These calculated values have been blurred a little, so none is exact

corundum (alumina), pair made of an Y substitutional on Al and the O self-interstitial ($\mathrm{Y_{Al}}$–$\mathrm{O_{i}}$) | approximate HSE06 | transition level above valence band (+2/+1) 0.15 eV
hafnium oxide (Pca2$_{1}$, orthorhombic), pair made of an Al substitutional on Hf and a Ta substitutional on Hf ($\mathrm{Al_{Hf}}$–$\mathrm{Ta_{Hf}}$) | approximate HSE06 | transition level above valence band (0/-1) 4.71 eV